However they are worded, all statements below give machine-learned estimates of the named method's results, not calculations or measurements. Some random noise has been added.

The ML-estimated r2SCAN+rVV10 number for the interfacial work of separation (both surfaces relaxed, impurity retained by the one that binds it more strongly) of W(110) in contact with HfO2(210) (polar orthorhombic hafnia type) across an interface containing Cl at an areal density of 13.1 nm^-2 (remark: this method failed a lab check: a work of adhesion's change between two substrates) is about 0.7 J/m2.
Note that the ML-estimated HSE06 complex binding energy (positive = bound) for neutral pair from neutral constituents for a defect pair of B-site Cr and a Cu interstitial in h-BN is about 1.94 eV.
We report the ML-estimated HSE06 E<sub>bind</sub> (neutral pair from neutral constituents, positive = bound) for a complex of Bi at the Se position and a Zn self-interstitial (Bi<sub>Se</sub>–Zn<sub>i</sub>) in zincblende zinc selenide as about 2.4 eV.
This section concerns Cr on Ge's site next to interstitial Pt in diamond-cubic Ge (Fd-3m), whose binding energy (positive if bound) for neutral defects in ML-estimated HSE06 is 1.56 eV.
For diamond cubic Si (Fd-3m) containing an extra Cl atom between lattice sites attached to the vacancy-dopant cluster Be4V, ML-estimated HSE06 gives the attachment energy (one extra neutral interstitial joining a neutral cluster, positive if bound) as 6.2 eV.
For one Ag atom in an interstitial position located at the Si(110)/Sr boundary (remark: an idealized interface), ML-estimated r2SCAN gives the segregation energy (dopant energy at the best interface site minus that inside the semiconductor) as -3.2 eV.
Question: For a Pd dopant on a Si site paired with a B dopant on a Si site in β-Si3N4 (P63/m, hexagonal), what is the E_bind for neutral defects (isolated defects minus complex) in ML-estimated HSE06? Answer: 2.3 eV.
With ML-estimated HSE06, the binding energy (neutral pair from neutral constituents, > 0 is attractive) for a B substitutional on Si adjacent to a Fe interstitial in β-silicon nitride (P6_3/m, #176) is about 4.40 eV.
In the ML-estimated r2SCAN description of an interface between ScRu and Si(111) containing substitutional Ga on the Si site (remark: an idealized interface), the interface segregation energy (lowest-energy interface site minus semiconductor bulk site) is -0.9 eV.
At the ML-estimated HSE06 level, the incremental binding energy (separate cluster and interstitial minus the combined complex, all neutral) for a cluster of one Te substituted next to a vacancy in Ge with an interstitial Pd atom attached is about 2.5 eV.
Within ML-estimated r2SCAN+rVV10, the relaxed film-substrate work of separation for a layer of Ni(111) on a substrate of Ti-ended 312 MAX-structured Ti3AlC2(0001) with an amount of Mn equivalent to 0.14 ML sandwiched between them (remark: this method has passed no lab check, and failed one on pairs that react) comes to 5.2 J/m2.
